In place of calculations or measurements, all entries below give a machine-learned model's estimate of what the named method would yield. Some random noise has been added.

The ML-HSE result for the complex binding energy (> 0 is attractive) for neutral pair from neutral constituents of a nearest-neighbor Ga_Ge–Se_O pair in tetragonal GeO₂ is 0.79 eV.
At the ML-HSE level, the binding energy (positive if they attract) (between neutral defects) for a pair made of Cu at the Sc position and Y at the Sc position in cubic Sc2O3 is about 0.7 eV.
Based on ML-HSE, the pairing energy (neutral pair from neutral constituents, positive if bound) for the V_Ti-Co_Ti complex in anatase titanium dioxide (I41/amd, #141) is estimated at -0.4 eV.
Density functional theory with ML-HSE puts the binding energy Eb (neutral pair from neutral constituents, positive = bound) for the Co interstitial complexed with the H interstitial in cubic In2O3 at about 0.6 eV.
For a pair made of substitutional Si on the La site and an interstitial N atom in hexagonal La2O3 (P-3m1, trigonal), the E_bind (neutral defects, > 0 is attractive) at the ML-HSE level of theory is 3.4 eV.
The ML-HSE value of the binding energy (positive if they attract) (between neutral defects) for the H(S)–Br(S) pair in 2H-molybdenum disulfide is about 1.00 eV.
Our ML-HSE estimate of the E_bind for neutral pair from neutral constituents (positive means attraction) for the Bi–Hf complex (Bi_O–Hf_i) in monoclinic zirconium dioxide (P21/c, monoclinic) is 2.3 eV.
The value we adopt for the ML-HSE defect-pair binding energy of the first-neighbour pair formed by one Co atom in place of a host W atom and the Nb adatom in WSe2 monolayer (remark: all defects neutral) is 3.50 eV.
System: the Ag-O pair (Ag$_{i}$–O$_{i}$) in o-HfO$_{2}$ (Pca2$_{1}$); functional: ML-HSE; pair binding energy for neutral defects (energy cost of separating the pair): 3.44 eV.
Our ML-HSE estimate of the binding energy E_b for neutral pair from neutral constituents (positive means attraction) for the phosphorus–molybdenum complex (PO–MoAl) in theta-alumina is 1.9 eV.
